Estimates, from a fitted model

# ML-estimated enthalpy of formation [eV atom⁻¹]; ML-estimated volume per atom [Å^3]; ML-estimated Debye temperature [kelvins]; ML-estimated room-temperature thermal conductivity [W/(m K)]
lithium silver selenide LiAg3Se2: -0.44 20 178 0.406
CsEu2Br5: -2.31 36 136 0.72
intermetallic ZrPd2.85Ag0.15: -0.82 15.9 343 32.6
InSI (I4_1/a): -0.66 33 144 1.23
K2PF7: -3.05 15.2 237 1.15
intermetallic Rh8Ir: 0.01 13.8 472 132
gallium germanide GaGe3: -0.01 21 304 22.3
BiS0.18Se0.82I (Pnma): -0.36 32 129 0.58
Ca2TaCrIn2O9: -2.69 12.1 464 1.78
MgH8SeO8 (P2_1/c): -1.26 9.4 403 1.27
strontium lutetium oxide Sr3Lu2O6: -3.43 15.7 358 2.14
intermetallic ZnAl: -0.06 15.9 351 142
intermetallic Gd3Zn22: -0.29 16.5 335 23.6
K3SrH4Cl5O8: -1.18 17.4 224 0.82
potassium silver sulfide KAgS: -0.79 24 224 1.07
intermetallic Sm4Tl16Co3: -0.20 24 156 20.2